Approximate values from a learned model for real and hypothetical materials (not calculations).

Hf₂N₂S [No. 164], F substituting for S / ML-DD-RSH-CAM (remark: further charges may be stable) / (+/0) charge transition level above the VBM: 1.9 eV
Mo₂N(001)/ZnF₂(100) Schottky contact, fit 2 / ML-r2SCAN+rVV10 with HSE06 band edges (remark: this method failed a lab check) / Φ_Bn: 1.0 eV
In2Ga3O6N [Pmma] / an ML model of an optimally tuned hybrid with spin-orbit coupling / predicted band gap: 3.2 eV
a-Si–B–O–N (21.5 at.% Si, 19.9 at.% B, 29.9 at.% O and 28.7 at.% N) / ML-r2SCAN+rVV10 (remark: a learned potential made the glass) / density ρ: 2.3 g/cm3
Mn₂GaNbO₆(210) surface [No. 225] / ML-r2SCAN meta-GGA / surface energy γ: 1.1 J m-2
BaSb₂O₆ [No. 162], H substituting for O, in the growth that favours it most / ML-r2SCAN with HSE06 band edges (remark: further charges may be stable) / formation energy (E_F = E_g/2): 0.6 eV
MgY on AlGaN2(0001) / ML-r2SCAN with HSE06 band edges (remark: this method failed a lab check) / Φ_Bn: 0.9 eV
Pd(111)/ML ZrSe₃ contact / ML-r2SCAN+rVV10 with HSE06 band edges (remark: this method failed a lab check) / Φ_Bn: 0.4 eV
BaRaSr₂Ti₄O₁₂ [No. 12], at 300 K / ML-r2SCAN meta-GGA / lattice thermal conductivity κ_l in the absence of isotopic disorder: 3.1 W/(m·K)
Al₀.₈₁₂₅Ga₀.₁₈₇₅P₀.₃₇₅Sb₀.₆₂₅/Hg₀.₄₃₇₅Mg₀.₅₆₂₅Se₀.₈₁₂₅Te₀.₁₈₇₅ heterojunction, coherently strained to (001)-oriented ZnTe / ML-HSE06 + SOC (remark: this method failed a lab check) / conduction band offset E_c(Hg₀.₄₃₇₅Mg₀.₅₆₂₅Se₀.₈₁₂₅Te₀.₁₈₇₅) − E_c(Al₀.₈₁₂₅Ga₀.₁₈₇₅P₀.₃₇₅Sb₀.₆₂₅): -0.7 eV
K(110) on CaF2(110) (fluorite structure) / ML-r2SCAN+rVV10 (remark: this method failed a lab check) / work of interfacial separation per unit area: 0.3 J m-2
ZrNbMo₂ [No. 123] / ML-r2SCAN meta-GGA / intraband plasma frequency: 7.5 eV